* tetragonal Al14GaMg (space group I4/mmm, #139): ML-PBEsol + spin-orbit coupling electron-phonon resistivity at 300 K 4.52 μΩ-cm
* monoclinic PSb2Te (space group Pc, #7): ML-DFT-PBEsol electron-phonon resistivity at 300 K 33.4 μΩ-cm
* rhombohedral AlAs2C (space group R-3m, #166): ML-DFT-r2SCAN electron-phonon resistivity at 300 K 21.8 μΩ-cm
* tetragonal In3Os2 (space group I4/mmm, #139): ML-DFT-r2SCAN electron-phonon resistivity at 300 K 31.0 μΩ-cm
* cubic Pt3Ti (space group Im-3, #204): ML-DFT-PBEsol electron-phonon resistivity at 300 K 23.9 μΩ-cm
* Ti2SnTe3 (space group P-3): ML-DFT-r2SCAN electron-phonon resistivity at 300 K 94 μΩ-cm
* ThRhSi3 (space group I4mm): ML-DFT-r2SCAN electron-phonon resistivity at 300 K 30.7 μΩ-cm
* tetragonal CuPd6Te (space group I4/mmm, #139): ML-DFT-PBEsol electron-phonon resistivity at 300 K 12.3 μΩ-cm
* orthorhombic Ca6CuPd (space group Pmmn, #59): ML-DFT-r2SCAN electron-phonon resistivity at 300 K 21.7 μΩ-cm
* hexagonal Al7Dy6Zn3 (space group P-6, #174): ML-DFT-PBEsol electron-phonon resistivity at 300 K 59 μΩ-cm
* tetragonal BiMn (space group P4/nmm, #129): ML-DFT-r2SCAN electron-phonon resistivity at 300 K 42.7 μΩ-cm
* PtVSbS6 (space group P21/m): ML-DFT-r2SCAN electron-phonon resistivity at 300 K 108 μΩ-cm
* tetragonal CuFeNi2 (space group P4/mmm, #123): ML-DFT-PBEsol electron-phonon resistivity at 300 K 2.73 μΩ-cm
* tetragonal CuNTiVZr (space group P4/mmm, #123): ML-DFT-r2SCAN electron-phonon resistivity at 300 K 54 μΩ-cm
* hexagonal IrOs (space group P-6m2, #187): ML-PBEsol + spin-orbit coupling electron-phonon resistivity at 300 K 8.6 μΩ-cm
* triclinic Ag3Al2Cu3Si (space group P1, #1): ML-DFT-r2SCAN electron-phonon resistivity at 300 K 10.5 μΩ-cm